Rough figures, taken from calculations and perturbed at random

Within approximate HSE06, the Ge interstitial in charge state +2 in GaAs (zinc-blende) is found to have a migration barrier (in all three dimensions) of 1.47 eV. Within approximate HSE06, migration of interstitial Ru in SrTiO3 (space group I4/mcm) (tetragonal, charge +1, unpaired electrons: 1) (remark: The search reached its limit of time before it had tried every likely hop, so a lower path is likelier than usual; The lowest form's or the saddle's largest moves, in the smaller cell and then in HSE06, add up to over 0.8 Å, so HSE06's value is less sure) is found to have a migration enthalpy (in all three dimensions) of 1.87 eV. Within approximate r2SCAN, interstitially diffusing Mn with charge 0 in cubic BN (unpaired electrons: 1) (remark: If the spin changes on the way, to 3 unpaired electrons, the barrier in r2SCAN could be as low as 1.60 eV; If the spin changes on the way, to 3 unpaired electrons, the barrier in HSE06 could be as low as 1.38 eV) is found to have a migration barrier (in all three dimensions) of 1.76 eV.